Predictions of a model fitted to DFT for real and hypothetical materials (not first-principles results)

When amorphous Si22As20Sb58 is calculated with an ML model of a learned potential, the density is 5.19 g/cm³.
When an Au(001) coating on RuO2(110) is calculated with ML-r²SCAN+rVV10 (remark: this method failed a lab check), the work of separation is 1.34 J/m².
When RbNaTiHgO4 (C2/m) is calculated with ML-r2SCAN, the static permittivity is 7.9.
We ran ML-r²SCAN with HSE06 band edges on P on the Ge site in orthorhombic CaGe2O5 (remark: further charges may be stable) and found that its transition level above valence band (+1/0) is 4.79 eV.
We ran ML-r2SCAN on Zr6Tc5Au (Immm) and found that its phonon-limited resistivity at 300 K is 12.6 μΩ cm.
We ran ML-r²SCAN+rVV10 on the Bi(01-12)/single-layer GaTe contact and found that its unrelaxed work of separation is 0.28 J/m².
When the (011) surface of NiPt3Al4 (P2/m) is calculated with an ML model of the study of adsorption in HSE06 (starting from r²SCAN's structures), the adsorption energy of H2O by HSE06 is -0.69 eV.
We ran ML-r2SCAN on the (021) surface of Ti3GaC (Cmcm) and found that its surface energy is 2.30 J/m2.
When the (001) surface of Rb2SbBr5 (Pnma) is calculated with ML-r²SCAN+rVV10, the ionization energy is 5.96 eV.
When the Ru(11-20)/single-layer α-In2Se3 (tetrahedral In down) contact is calculated with ML-r²SCAN+rVV10, the unrelaxed work of separation is 4.91 J/m².
We ran ML-r2SCAN on the (010) surface of LaYGe3 (Cmcm) and found that its work function is 2.79 eV.
When Y3InNi (Pm-3m) is calculated with ML-r2SCAN, the bulk modulus is 63 GPa.
We ran ML-r2SCAN on a neutral Pd vacancy in Pd2AlSn (P4/mmm) (Pd-rich) and found that its defect formation energy is 1.23 eV.
We ran ML-r²SCAN+rVV10 on the Ti(10-11)/single-layer PtSe2 contact and found that its unrelaxed work of separation is 5.02 J/m².
We ran ML-r2SCAN on the (111) surface of Ti2BiTe (Pbcm) and found that its surface energy is 0.76 J/m2.
We ran ML-r²SCAN+rVV10 with HSE06 band edges on InSb(111)A (F-43m)/BaZnF4(010) (Cmc2_1) and found that its valence offset (film less substrate) is 5.53 eV.
When a neutral O vacancy in NiTiO3 (R-3) (O-rich) is calculated with ML-r2SCAN, the defect formation energy is 5.47 eV.
When ScB2 on GaAs(001) is calculated with ML-r²SCAN with HSE06 band edges (remark: this method failed a lab check), the electron barrier is 0.39 eV.
We ran an ML model of the study of adsorption in HSE06 (starting from r²SCAN's structures) on the (10-17) surface of BiScS3 (R3m) and found that its adsorption energy of CO by HSE06 is -0.46 eV.
We ran ML-r²SCAN+rVV10 on amorphous Ti76Mg15Zn9 oxide (remark: a learned potential made the glass) and found that its formation energy is -3.17 eV/atom.
When the (01-1) surface of Ca2Au3Zn8Al6 (P-1) is calculated with ML-r2SCAN, the surface energy is 1.02 J/m2.
We ran ML-r2SCAN on Sc dissolved in Co (hcp) at 500 K and found that its free energy of segregation to grain boundaries is -0.73 eV.
When SrScAlTiO6 (P2_1/c) is calculated with ML-r2SCAN, the bulk modulus is 124 GPa.
When K in Rh at 700 K is calculated with ML-r2SCAN, the free energy of segregation to grain boundaries is -1.71 eV.